Estimates for ideal, clean interfaces

| Crystal | Functional | Remark | Result |
|---|---|---|---|
| TaNi2(001)/MgTe2O5(001) stack | ML-r2SCAN+rVV10 | this method failed a lab check: work of separation | interface separation energy 1.06 J m-2 |
| CaMoO4(112)/Ag3PS4(010) stack | ML-r2SCAN+rVV10 | - | interface separation energy 0.55 J m-2 |
| TaSi2(0001)/GaAs(111)A stack | ML-r2SCAN+rVV10 | this method failed a lab check: work of separation | interface separation energy 1.59 J m-2 |
| Pt2Si(101)/TiSi(210) stack | ML-r2SCAN+rVV10 | - | interface separation energy 2.7 J m-2 |
| TaP(001)/Fe2B(001) stack | ML-r2SCAN+rVV10 | - | interface separation energy 5.24 J m-2 |
| Mn3Ga(001)/Gd3GaO6(110) stack | ML-r2SCAN+rVV10 | this method failed a lab check: work of separation | interface separation energy 1.53 J m-2 |
| V3Si(100)/TiAl3(001) stack | ML-r2SCAN+rVV10 | - | interface separation energy 3.81 J m-2 |
| Im-3m Mo(110) on Pnma NiGe(001) | ML-r2SCAN+rVV10 | - | interface separation energy 3.66 J m-2 |
| Cr(110) on MoO2(100) (tugarinovite structure) | ML-r2SCAN+rVV10 | this method has passed no lab check, and failed one on pairs that react | work of interfacial separation per unit area 2.84 J m-2 |
| NiSb2(010)/YGe(010) stack | ML-r2SCAN+rVV10 | - | interface separation energy 1.79 J m-2 |
| Cmcm ScSi(010) on Fm-3m LiBr(100) | ML-r2SCAN+rVV10 | this method failed a lab check: work of separation | interface separation energy 0.47 J m-2 |
| Hf2Ge(101)/LaBO3(101) stack | ML-r2SCAN+rVV10 | this method failed a lab check: work of separation | interface separation energy 1.33 J m-2 |
| monoclinic MoO2(010)/TaSi2(0001) stack | ML-r2SCAN+rVV10 | - | interface separation energy 2.18 J m-2 |
| TbN(100)/CoAsS(010) stack | ML-r2SCAN+rVV10 | - | interface separation energy 1.18 J m-2 |
| P63/mmc AuSn(10-10) on P63/mmc Zr(0001) | ML-r2SCAN+rVV10 | - | interface separation energy 2.89 J m-2 |
| Sr4As2O(001)/NaYS2(10-14) stack | ML-r2SCAN+rVV10 | - | interface separation energy 0.65 J m-2 |
| TaIr3(110)/GaP(100) stack | ML-r2SCAN+rVV10 | this method failed a lab check: work of separation | interface separation energy 3.75 J m-2 |
| Pm-3m AuZn(110) on F-43m BP(100) | ML-r2SCAN+rVV10 | this method failed a lab check: work of separation | interface separation energy 2.07 J m-2 |
| Cu2SnTe3(121)/SrPd2(111) stack | ML-r2SCAN+rVV10 | - | interface separation energy 2.09 J m-2 |
| Co2MnGe(100)/NaInSe2(10-14) stack | ML-r2SCAN+rVV10 | this method failed a lab check: work of separation | interface separation energy 1.87 J m-2 |
| Ta2Se(001)/TiSi2(001) [Cmcm] stack | ML-r2SCAN+rVV10 | - | interface separation energy 0.54 J m-2 |
| Pm-3m MgAu(111) on P-3m1 Ni2In3(10-10) | ML-r2SCAN+rVV10 | - | interface separation energy 2.19 J m-2 |
| R-3m HgIn(01-12) on Pm-3n Mo3Si(100) | ML-r2SCAN+rVV10 | - | interface separation energy 2.44 J m-2 |
| P6/mmm ThNi2(0001) on P63/mmc AlTi4N3(0001) | ML-r2SCAN+rVV10 | - | interface separation energy 5.13 J m-2 |